Approximate values from a learned model for possibly hypothetical materials (not simulated directly).

[ML-r²SCAN with HSE06 band edges] AlSb (001)–YIn interface (remark: this method failed a lab check): Schottky barrier to the conduction band = 0.60 eV
[ML-r²SCAN+rVV10] Hf-Te-As glass (41 at.% Te and 11 at.% As, balance Hf) (remark: a learned potential made the glass): density = 9.55 g/cm³
[ML-r2SCAN meta-GGA] Li₆AsS₅At (010) surface (No. 1): ionization potential = 5.88 eV
[ML-r²SCAN+rVV10 with HSE06 band edges] tetragonal Sr₂Nb₅O₉ (001)/cubic ZnS (100), fit 2 (remark: this method failed a lab check): Schottky barrier to the conduction band = 0.60 eV
[ML-r2SCAN meta-GGA] BaAu2(SO4)4 (C2/m): electronic contribution to the dielectric constant = 2.96
[ML-r²SCAN+rVV10] amorphous Ge39Te51Se10 (remark: a learned potential made the glass): Young's modulus E = 23.9 GPa
[ML-r²SCAN+rVV10] F-43m TiNiSn(110) on I-42d CuGaS2(110) (remark: this method failed a lab check): ideal work of separation (W_sep) = 1.79 J m-2
[ML-HSEsol] TlBa₆Nd₂Sb₃O₁₈ (No. 2) (remark: 4f levels left out): estimated energy gap = 4.27 eV
[ML-r²SCAN+U] K₄Na₆LuFeO₈ (No. 4): incompressibility = 51.0 GPa
[ML-r²SCAN+rVV10 with HSE06 band edges] Zn(0001) on HfSiO4(101) (zircon structure): Schottky barrier to the conduction band = 3.27 eV
[ML-r²SCAN with HSE06 band edges] Si (110)–Hf₄CuSi₄ interface, with segregated Ge (remark: this method failed a lab check): Schottky barrier to the conduction band = 0.35 eV
[ML-r2SCAN meta-GGA] La2CuSiNiGe3 (Amm2): shear modulus G = 60 GPa
[ML-r2SCAN meta-GGA] Ir₃Sb/a-HfSiO₄ interface (remark: a learned potential made the glass; this method failed a lab check): effective gate work function φm,eff = 5.01 eV
[ML-HSE06 hybrid DFT] CaReO₃ (210) surface (No. 62), from the bulk band edges: ionization potential = 4.92 eV
[ML-r²SCAN+U] Ca₇Cu₈NiO₁₆ (No. 25): shear modulus G = 56 GPa
[ML-r2SCAN meta-GGA] InP (110)–TiB₂ interface: interface energy E_int = 2.05 J m-2